Task: estimate the ML-r²SCAN+rVV10 result for a Ti2CCl2 contact to single-layer GeSe.
Answer: unrelaxed work of separation W_sep 0.27 J m⁻²

Task: estimate the ML-r²SCAN+rVV10 result for an Ag(111) contact to single-layer ZrS3.
Answer: unrelaxed work of separation W_sep 0.69 J m⁻²

Task: estimate the ML-r²SCAN+rVV10 result for a Sb(0001) contact to single-layer WSSe (S side down).
Answer: unrelaxed work of separation W_sep 0.25 J m⁻²

Q: What does ML-r²SCAN+rVV10 give for a Cu(110) contact to single-layer phosphorene?
A: The unrelaxed work of separation W_sep is 1.67 J m⁻².

Task: estimate the ML-r²SCAN+rVV10 result for a WSi2(110) contact to single-layer MoS2.
Answer: unrelaxed work of separation W_sep 0.95 J m⁻²

Task: estimate the ML-r²SCAN+rVV10 result for a Fe(110) contact to single-layer MoTe2.
Answer: unrelaxed work of separation W_sep 1.43 J m⁻²

Q: What does ML-r²SCAN+rVV10 give for an Au(111) contact to single-layer PtS2?
A: The unrelaxed work of separation W_sep is 0.74 J m⁻².

Task: estimate the ML-r²SCAN+rVV10 result for a ZrSiSe contact to single-layer h-BN.
Answer: unrelaxed work of separation W_sep 0.27 J m⁻²

Q: What does ML-r²SCAN+rVV10 give for monolayer SnSe2 on In(001)?
A: The unrelaxed work of separation W_sep is 1.26 J m⁻².

Task: estimate the ML-r²SCAN+rVV10 result for a Rh(111) contact to single-layer MoS2.
Answer: unrelaxed work of separation W_sep 1.67 J m⁻²

Task: estimate the ML-r²SCAN+rVV10 result for a Mo(110) contact to single-layer antimonene.
Answer: unrelaxed work of separation W_sep 1.81 J m⁻²

Task: estimate the ML-r²SCAN+rVV10 result for a Rh(111) contact to single-layer phosphorene.
Answer: unrelaxed work of separation W_sep 3.84 J m⁻²

Q: What does ML-r²SCAN+rVV10 give for monolayer PbI2 on Tl(0001)?
A: The unrelaxed work of separation W_sep is 0.27 J m⁻².

Q: What does ML-r²SCAN+rVV10 give for a Ta(111) contact to single-layer WSSe (Se side down)?
A: The unrelaxed work of separation W_sep is 1.20 J m⁻².

Task: estimate the ML-r²SCAN+rVV10 result for a V(110) contact to single-layer arsenene.
Answer: unrelaxed work of separation W_sep 2.90 J m⁻²

Task: estimate the ML-r²SCAN+rVV10 result for an Al(111) contact to single-layer SnS2.
Answer: unrelaxed work of separation W_sep 6.66 J m⁻²

Q: What does ML-r²SCAN+rVV10 give for an AuIn2(111) contact to single-layer BiOBr?
A: The unrelaxed work of separation W_sep is 0.28 J m⁻².

Q: What does ML-r²SCAN+rVV10 give for monolayer GaS on Ag(110)?
A: The unrelaxed work of separation W_sep is 0.50 J m⁻².

Task: estimate the ML-r²SCAN+rVV10 result for a Re(0001) contact to single-layer MoS2.
Answer: unrelaxed work of separation W_sep 1.61 J m⁻²

Task: estimate the ML-r²SCAN+rVV10 result for an Ag(100) contact to single-layer InSe.
Answer: unrelaxed work of separation W_sep 0.60 J m⁻²

Task: estimate the ML-r²SCAN+rVV10 result for an Al(100) contact to single-layer MoSi2N4.
Answer: unrelaxed work of separation W_sep 0.30 J m⁻²

Q: What does ML-r²SCAN+rVV10 give for monolayer Bi2Te3 on RhTe2?
A: The unrelaxed work of separation W_sep is 0.32 J m⁻².

Q: What does ML-r²SCAN+rVV10 give for a NbS2 contact to single-layer ZrNCl?
A: The unrelaxed work of separation W_sep is 0.24 J m⁻².

Task: estimate the ML-r²SCAN+rVV10 result for monolayer Bi2Se3 on Co(0001).
Answer: unrelaxed work of separation W_sep 1.94 J m⁻²

Q: What does ML-r²SCAN+rVV10 give for a Cu3Au(111) contact to single-layer ZrSe3?
A: The unrelaxed work of separation W_sep is 1.33 J m⁻².

Task: estimate the ML-r²SCAN+rVV10 result for monolayer PdS2 on Os(0001).
Answer: unrelaxed work of separation W_sep 2.79 J m⁻²

Task: estimate the ML-r²SCAN+rVV10 result for monolayer PdS2 on Ni(111).
Answer: unrelaxed work of separation W_sep 2.01 J m⁻²

Q: What does ML-r²SCAN+rVV10 give for a TiTe2 contact to single-layer Bi2Te3?
A: The unrelaxed work of separation W_sep is 0.25 J m⁻².

Task: estimate the ML-r²SCAN+rVV10 result for a Td-WTe2 contact to single-layer WSi2N4.
Answer: unrelaxed work of separation W_sep 0.27 J m⁻²

Task: estimate the ML-r²SCAN+rVV10 result for a PdTe2 contact to single-layer ZrSe2.
Answer: unrelaxed work of separation W_sep 0.27 J m⁻²

Q: What does ML-r²SCAN+rVV10 give for a HfTe2 contact to single-layer α-In2Se3 (tetrahedral In down)?
A: The unrelaxed work of separation W_sep is 0.26 J m⁻².

Q: What does ML-r²SCAN+rVV10 give for monolayer HfS2 on Co(10-10)?
A: The unrelaxed work of separation W_sep is 1.44 J m⁻².